Learned estimates of DFT results for materials that may not exist.

| Compound | Space group | Functional | Remark | Result |
|---|---|---|---|---|
| YAu2Zn | Fm-3m | ML-PBEsol+SOC | - | room-temperature resistivity 36.6 uOhm cm |
| InTe(111) [Fm3̄m]/Sb₂Te₃(0001) [R3̄m] Schottky contact | - | ML-r²SCAN+rVV10 with HSE06 band edges | this method failed a lab check | n-type Schottky barrier -0.27 eV |
| rhombohedral Sn₂Cu₃Ag₈Ni₆ | R3̄m | ML-DFT-PBEsol | - | rigidity modulus 45.1 GPa |
| amorphous Si₁₈.₄Ba₁₃.₈Hf₉.₆O₃₄.₉N₂₃.₃ | - | ML-r²SCAN+rVV10 | a learned potential made the glass | E 81 GPa |